# Approximate values from a learned model

crystal  symmetry  case  method  remark  result
CaHf4(AsO4)6  R-3  -  ML-DFT (r2SCAN)  -  hole mass 19.5 m_e
V2FeLi2KO8  Pnma, No. 62  -  ML-r²SCAN+U  without LO-TO splitting  highest zone-center phonon frequency 981 cm⁻¹
GaTlCs2S4  I-42m, No. 121  -  ML-DFT (r2SCAN)  -  estimated band gap 2.26 eV
yttrium indium oxide/LaSc0.75Al0.25O3 heterojunction (substrate: GdScO3(001))  -  -  an ML model of a dielectric-dependent hybrid+SOC  this method failed a lab check  electron barrier from the first layer into the second 1.26 eV
Zr10Se2S  P-62c  -  ML-r²SCAN+rVV10, quasi-harmonic to first order  -  mean linear thermal expansion at 300 K by r2SCAN 8.4 10⁻⁶/K
amorphous Si29Sn48Te23  -  -  ML-r²SCAN+rVV10  a learned potential made the glass  Young's modulus 44.7 GPa
LaPt2/AlGaN2(000-1) Schottky contact  -  -  ML-r²SCAN with HSE06 band edges  this method failed a lab check  electron barrier 2.76 eV
amorphous La34Sc30Ge26Ta10 oxynitride with 25% N  -  -  ML-DFT (r2SCAN)  a learned potential made the glass  formation energy -2.67 eV/atom
AgTlLa4O4Te3  C2/m  -  ML-DFT (r2SCAN)  -  formation energy -2.57 eV per atom
Ir5Fe  P4/mmm, No. 123  Va_Fe^0, Fe-rich chemical potentials  ML-DFT (r2SCAN)  -  formation energy 2.30 eV
Sr2SbAuF8  P1  -  ML-DFT (r2SCAN)  -  estimated band gap 2.00 eV
amorphous Sb58In4Se38  -  -  ML-r²SCAN+rVV10  a learned potential made the glass  Young's modulus 26.8 GPa